A fitted model's guesses for known or invented materials (not simulated directly):

## orthorhombic FeP2(010)/cubic BP(110) heterojunction
ML-r2SCAN+rVV10 with HSE06 band edges results
valence band lineup (FeP2 measured from BP): -0.76 eV

## Zn56Mg7CaO64 in Cm
ML-r²SCAN results
predicted bandgap: 1.55 eV

## P2/c MgWO4(110) on Pbcn V2C(110)
ML-r2SCAN+rVV10 results
remark: this method failed a lab check
W_sep: 3.01 J m-2

## VGe3 in Pm-3m, v_Ge^{0} defect, Ge-rich
ML-r²SCAN results
formation energy: 0.08 eV

## PdBr2 in R-3
ML-r²SCAN results
electronic part of the relative permittivity at the r²SCAN level: 6.07

## amorphous Ge4S57Te39
ML-r2SCAN+rVV10 results
remark: a learned potential made the glass
energy of formation from the elements: 0.10 eV atom⁻¹

## PbTiO3/Ca0.5Pb0.5ZrO3 on CaHfO3(001)
an ML model of a dielectric-dependent hybrid with spin–orbit coupling results
remark: this method failed a lab check
valence band lineup (PbTiO3 measured from Ca0.5Pb0.5ZrO3): -0.03 eV

## LaZnFe3P3Ir3 in P-62m, (21-30) surface
ML-GGA-PBEsol results
surface energy σ: 1.93 J m-2

## Cu14Ga4Zn2Mn3 (101) surface in P4/mmm
an ML model of the study of adsorption in HSE06 (starting from r2SCAN's structures) results
E_ads(H) from HSE06: -0.40 eV

## ordered NiIn0.5Al0.5Se2 in P2_1
ML-r2SCAN+rVV10 results
average lattice thermal conductivity κL at 300 K without isotope scattering (Boltzmann transport equation, r2SCAN): 1.51 W/(m·K)

## ordered Ag2PtI4.5Cl1.5 in R-3
ML-r2SCAN+rVV10 results
predicted bandgap: 0.66 eV

## junction between PbHfO3 and PbHfxTi1−xO3 (x = 0.75) (substrate: NaTaO3(001))
an ML model of a dielectric-dependent hybrid with spin–orbit coupling results
remark: this method failed a lab check
conduction band lineup (PbHf0.75Ti0.25O3 measured from PbHfO3): 0.04 eV

## ScBiSr2O6 in P2_1/c, Sn_Sc defect, in the growth that favours it most
ML-r2SCAN with HSE06 band edges results
remark: further charges may be stable
formation energy ΔEf with the Fermi level at the center of the bandgap: -0.32 eV

## junction between ZnxCd1−xSe (x = 0.5625) and InxAl1−xP (x = 0.6875) (substrate: InP(110))
ML-HSE06 with spin–orbit coupling results
remark: this method failed a lab check
conduction band lineup (In0.6875Al0.3125P measured from Zn0.5625Cd0.4375Se): 0.36 eV

## amorphous Ge10Se44Te46
ML-r2SCAN+rVV10 results
remark: a learned potential made the glass
mass density (ρ): 5.02 g/cm³

## Ru4H3LaC12O12 in Cm
ML-r2SCAN+rVV10 results
me*: 7.7 m0

## ZrMnMgS4 in Imma, Mg–S antisite pair, charge: 0
ML-r2SCAN+rVV10 results
antisite pair formation energy (nearby sites): 4.23 eV

## amorphous BO0.896N0.403
ML-r2SCAN+rVV10 results
remark: a learned potential made the glass
elastic modulus (E): 64 GPa

## film of crystalline WC on a-SiO2
ML-r²SCAN results
remark: a learned potential made the glass
ideal work of separation with unrelaxed surfaces: 0.63 J m-2

## FeH2P3O10 (201) surface in Pnma, from the bulk band edges
ML-HSE results
E_vac − E_VBM: 9.82 eV

## CaSc9TiO18B in P6_3/m
ML-r²SCAN results
bulk modulus B0: 166 GPa

## film of largely disordered Zn3Zr on a-HfO2
ML-r²SCAN results
remark: a learned potential made the glass
ideal work of separation with unrelaxed surfaces: 2.45 J m-2

## RhBaB in P4/nmm
ML-r²SCAN results
bulk resistivity at room temperature: 34.3 micro-ohm cm

## IrSn3Ni2CaBa2 in P1
ML-r²SCAN results
shear modulus of elasticity: 24.0 GPa

## ordered MgSe0.75S0.25 (01-12) surface in R-3m
ML-r2SCAN+rVV10 results
E_vac − E_VBM: 5.75 eV

## single-layer Bi2Te3/Ca2N
ML-r2SCAN+rVV10 results
work of separation without relaxation: 2.00 J m-2

## fcc Ag, Sn in dilute solid solution
ML-r²SCAN results
enthalpy of dissolution of the solute from its elemental form: 0.04 eV

## film of WIr on AlGaN2(0001)
ML-r²SCAN results
energy per unit interface area: 2.23 J m-2

## single-layer MoSi2N4/TiS2
ML-r2SCAN+rVV10 with HSE06 band edges results
remark: this method failed a lab check
n-SBH: 1.94 eV

## Al12NiO19 in P6_3/mmc
ML-G0W0 with spin-orbit coupling results
predicted bandgap: 6.25 eV

## Ga3AlN4 in Cm, Si on Al's site
ML-r2SCAN with HSE06 band edges results
remark: further charges may be stable
(+1/0) thermodynamic transition level above the valence band edge: 3.73 eV

## MgPtHf (010) surface in Cmcm
ML-r²SCAN results
vacuum work function: 3.19 eV